Surrogate-model predictions

When CaCN₂(011̄2)/Gd₃NbO₇(100) is calculated with ML-predicted r2SCAN+rVV10, the work per unit area to separate the interface into two free surfaces is 1.05 J/m2.
When TiC(001) (rock salt type) with a Cr(110) overlayer is calculated with ML-predicted r2SCAN+rVV10 (remark: this method has passed no lab check, and failed one on pairs that react), the reversible work per unit area to separate the interface into two free surfaces is 3.48 J/m2.
We ran ML-predicted r2SCAN+rVV10 on CaF₂(110)/Ge(100) and found that its work per unit area to separate the interface into two free surfaces is 0.41 J/m2.
We ran ML-predicted r2SCAN+rVV10 on Tl(0001)/MnTe(0001) (remark: this method failed a lab check: work of separation) and found that its work per unit area to separate the interface into two free surfaces is 0.5 J/m2.